Estimates, from a fitted model

# ML-estimated band gap [electronvolts]; ML-estimated formation enthalpy [eV/at.]; ML-estimated total thermal conductivity [W/(m K)]; ML-estimated highest zone-center phonon frequency [cm⁻¹]; ML-estimated high-frequency dielectric constant
B₂Te₂Cl₇ = 2.79, -0.76, 1.3, 840, 3.77
La₅As₂Se₇.₆₅Te₁.₃₅Cl₃ = 1.66, -1.72, 0.67, 270, 7.4
Cs₂Ga₀.₄Al₁.₆S₅ = 3.45, -1.41, 0.79, 570, 3.70
O0.95C0.05 = 3.74, 0.07, 1.9, 2100, 2.60
TiHg₄O₆ = 2.44, -1.22, 1.2, 760, 5.2
CsGd0.7Ho0.3SiS4 = 3.61, -1.68, 0.9, 560, 4.61
cubic Sr₃Bi₁.₀₆C₀.₀₄₈₅N₀.₉₂₁₅O₀.₀₅ (Pm3̄m) = 0.86, -1.06, 1.4, 290, 9.1
Ba₂FeSbO₆ = 2.13, -2.45, 4.8, 720, 4.77
MoO0.7Se1.3 = 1.45, -1.12, 16, 630, 11.5
MgCd₂S₅ = 2.45, -0.79, 1.6, 420, 5.8
Ca₃P₅.₉₅V₀.₀₅O₆N₈ = 4.29, -1.76, 6.3, 1300, 3.53
La₀.₇₅Y₀.₂₅Cd₃P₃ = 0.80, -0.63, 2.2, 300, 12.0
Sr₀.₉₂Ba₀.₀₈O = 5.37, -3.04, 3.8, 330, 3.50
Rb₀.₃Cs₀.₇Pb₂Br₅ = 3.51, -1.25, 0.29, 160, 4.48
Li2.85Nd0.15P = 1.70, -0.80, 2.8, 470, 6.7
BaZr₀.₉₇Fe₀.₀₃O₃ = 3.75, -3.64, 6.1, 570, 4.42
HfS₀.₁₆Se₁.₈₄ = 1.16, -1.50, 3.9, 270, 8.6
RbSmW₂O₈ = 4.22, -2.70, 2.5, 920, 4.09
BaSn0.6Ge0.4H6O6 = 4.86, -1.60, 1.1, 3000, 2.71
Y₃InS₆ = 2.25, -1.96, 1.8, 360, 6.1
CaTl₄I₆ = 2.93, -0.92, 0.30, 130, 5.5
KAlS₄Sn = 2.92, -1.09, 1.3, 480, 4.21
La₂Se₅Zr = 1.08, -2.01, 1.1, 240, 10.0
SrHgSiSe4 = 2.59, -1.00, 0.56, 440, 6.3